Approximate values from a learned model for real and hypothetical materials (not calculations).

niobium palladium carbide (Nb3PdC) (Cmcm, No. 63) by ML-PBEsol => electron-phonon resistivity at 300 K 71 μΩ-cm
CaPtGa intermetallic (Pnma, No. 62) by ML-r2SCAN => electron-phonon resistivity at 300 K 23.1 μΩ-cm
Ba2Sr3Sn5Au5 intermetallic (P4/nmm, No. 129) by ML-PBEsol with spin–orbit coupling => electron-phonon resistivity at 300 K 59 μΩ-cm
titanium palladium carbide (Ti5Pd2C3) (R-3m, No. 166) by ML-PBEsol => electron-phonon resistivity at 300 K 45.6 μΩ-cm
yttrium scandium silicide (Y2Sc3Si4) (P63mc, No. 186) by ML-r2SCAN => electron-phonon resistivity at 300 K 99 μΩ-cm
MnAg4In intermetallic (P63mc, No. 186) by ML-PBEsol => electron-phonon resistivity at 300 K 15.2 μΩ-cm
Ca2Cu3Co8Al6 intermetallic (R-3m, No. 166) by ML-r2SCAN => electron-phonon resistivity at 300 K 25.7 μΩ-cm
Pd4Mn intermetallic (I4/m, No. 87) by ML-PBEsol => electron-phonon resistivity at 300 K 19.0 μΩ-cm
lanthanum magnesium germanide (LaMg2Ge2) (I4/mmm, No. 139) by ML-r2SCAN => electron-phonon resistivity at 300 K 35.1 μΩ-cm
MgCuAl3 intermetallic (Pnma, No. 62) by ML-PBEsol with spin–orbit coupling => electron-phonon resistivity at 300 K 13.2 μΩ-cm
magnesium rhodium phosphide (MgRh2P) (Cmcm, No. 63) by ML-PBEsol => electron-phonon resistivity at 300 K 25.1 μΩ-cm
Dy7Si14Pd2Au17 (I4/mmm, No. 139) by ML-r2SCAN => electron-phonon resistivity at 300 K 40.3 μΩ-cm